1. neodymium cuprate (#64), (010) facet, from the bulk band edges: ML-r2SCAN meta-GGA (remark: 4f levels left out) IP 5.19 eV
2. F$_5$SrY (C2/c), sulfur replacing fluorine: ML-HSE06 hybrid DFT (remark: further charges may be stable) trap level E$_t$ − E$_v$ (0/+) 3.85 eV
3. CsRbTl2Te4 (I422): ML-r2SCAN+rVV10 (remark: without LO-TO splitting) top zone-centre optical mode 157 cm^-1
4. O$_8$ScTaZr$_2$ (Immm): ML-PBE0 static dielectric constant ε$_0$ 41.9
5. single-layer arsenene on an Au(110) electrode: ML-r2SCAN+rVV10 unrelaxed work of separation W$_{sep}$ 1.00 J/m^2
6. Ga$_2$Ir$_3$Ni$_6$Pd (R$\bar{3}$m): ML-r2SCAN meta-GGA ħω_p 4.14 eV
7. EuF$_4$OSc (F$\bar{4}$3m): ML-HSE06 hybrid DFT high-frequency dielectric constant 2.73
8. film of CoAl(110) on GeO$_2$(0001) (quartz type): ML-r2SCAN+rVV10 with HSE06 band edges φ$_{Bn}$ 0.66 eV